Crystal, Space group, Method, Plasma frequency [eV]
Sc3ZnIn2, P4/mmm, ML-r2SCAN, 3.3
MgCu2Ag, R-3, ML-r2SCAN, 8.1
K4Ag3F10, P2/m, ML-r2SCAN, 1.5
UHfSe4, C2/m, ML-r²SCAN+rVV10, 1.0
Cu3Si, Pmmn, ML-r2SCAN, 7.1
Ag12Al3Sn, P4/mmm, ML-r2SCAN, 7.4
Th3MnSi5, Imma, ML-r2SCAN, 2.1
LaBi2Fe2O4Se2, I4/mmm, ML-r2SCAN, 1.1
La3Pt, Pnma, ML-r2SCAN, 1.9
AgBi2PdO6, R3, ML-r2SCAN, 1.2
ScHfNiIr, F-43m, ML-r2SCAN, 4.5
TiSn, Pbcm, ML-r2SCAN, 2.0
MoVRh, Amm2, ML-r2SCAN, 3.5
Mg4RhCu, P6222, ML-r2SCAN, 4.4
La2PdZn6, P-3m1, ML-r2SCAN, 4.0
MnNiAs2, Pmn21, ML-r2SCAN, 3.7
Ca2SrNb6, Im-3m, ML-r2SCAN, 3.8
Co7NiPt2, P-3m1, ML-r2SCAN, 6.1
La16Tl6Si3, C2/m, ML-r2SCAN, 1.3
MnNb3Se6, P6322, ML-r2SCAN, 1.9
PrHfAlGa3Cu4, P4mm, ML-r2SCAN, 4.5
Mo8AsRuN3O3, Cm, ML-r2SCAN, 2.4
CoNi3Ge4, P4/mmm, ML-r2SCAN, 5.0
Y3Cr4N9, R-3m, ML-r2SCAN, 1.6
Y3Rh4Sn4, F-43m, ML-r2SCAN, 2.4
La2FePt2CuIn2, P-4m2, ML-r2SCAN, 3.0
Dy4HgS2, Cmcm, ML-r²SCAN+rVV10, 2.6
CaPd2GaGe, P4/nmm, ML-r2SCAN, 5.2
V2Ni3Ga, Cmmm, ML-r2SCAN, 2.9
Y2CoNi3, R-3m, ML-r2SCAN, 3.1
NdCu4Ag, F-43m, ML-r2SCAN, 3.3
TiNbAlC, P-3m1, ML-r2SCAN, 3.1